# Estimates from a network trained on simulations (not first-principles results)

[ML-HSE06] Al₂O₆Zn₃ [Pnnm, No. 58]: predicted band gap = 3.97 eV
[ML-HSE06] ErFeO₅RaSr [P4/nmm, No. 129] (remark: 4f levels left out): predicted band gap = 3.74 eV
[ML-HSE06] O₂Sc₃SrY₂Zr [P4/mmm, No. 123]: predicted band gap = 0.00 eV
[ML-HSE06] Na₃RbTl [Cmmm, No. 65]: predicted band gap = 0.00 eV
[ML-HSE06] Y2O2Se [C2/c]: predicted band gap = 3.54 eV
[ML-HSE06] Cl₆K₄Mn [I4/mcm, No. 140]: predicted band gap = 5.59 eV
[ML-DD-r2SCANH with spin-orbit coupling] LiAc4AgO8 [C2]: predicted band gap = 2.49 eV
[ML-HSE06] Ni3PS3 [I4132]: predicted band gap = 0.00 eV